ML estimates for real and hypothetical materials (not first-principles results):

Task: estimate the ML-DFT (r2SCAN) result for Na3AsSe4 (I-42m).
Answer: incompressibility 20.9 GPa

Task: estimate the ML-DFT (r2SCAN) result for the (111) surface of AlHf2O3 (Cmmm).
Answer: work function φ 3.41 eV

Q: What does ML-DFT (r2SCAN) give for TmPt2 (Fd-3m)?
A: The Drude plasma frequency is 3.97 eV.

Q: What does ML-r²SCAN+rVV10 give for C10H10Br6PtN2 (P-1)?
A: The hole effective mass mh* is 5.6 m_e.

Q: What does ML-r²SCAN with HSE06's shift give for glassy In26.6Sn7.2Mg6O60.2 (remark: a learned potential made the glass; this method failed a lab check)?
A: The predicted E_Tauc is 2.20 eV.

Task: estimate the ML-RPBE result for the Ba3GeO5 (102) surface (I4/mcm).
Answer: RPBE Ead(OH) 0.09 eV

Task: estimate the ML-HSE06 with spin–orbit coupling result for a ZnSSe (Se fraction 0.5625)/InAlP (In fraction 0.0625) heterostructure grown on AlAs(001) (remark: this method failed a lab check).
Answer: valence band discontinuity ΔEv (positive if higher in ZnS0.4375Se0.5625) -0.27 eV

Q: What does ML-DFT (r2SCAN) give for Ca2ZrNb11Rh8 (P1)?
A: The incompressibility is 157 GPa.

Task: estimate the ML-r²SCAN+rVV10 with HSE06 band edges result for the trigonal MgCl2(0001)/β-Lu2Si2O7(010) interface.
Answer: valence band discontinuity ΔEv (positive if higher in MgCl2) -2.71 eV

Q: What does ML-r²SCAN+rVV10 give for SrCaMgF6 (Pbcm)?
A: The ΔHf is -3.92 eV/atom.

Q: What does ML-r²SCANh give for Ge4C3 (I213)?
A: The static εr is 13.5.

Task: estimate the ML-DFT (r2SCAN) result for the Co3GeP (010) surface (Cmcm).
Answer: work function φ 4.77 eV